Neural-network predictions for possibly hypothetical materials (not simulated directly).

Pd(100)/ML PtSe2; ML-r2SCAN+rVV10; unrelaxed W_sep 1.8 J m-2
Nb(110)/ML MoTe2; ML-r2SCAN+rVV10; unrelaxed W_sep 1.5 J m-2
monolayer TiS3 on Cu(111); ML-r2SCAN+rVV10; unrelaxed W_sep 1.3 J m-2
Al(100)/ML MoSSe (S side down); ML-r2SCAN+rVV10; unrelaxed W_sep 0.5 J m-2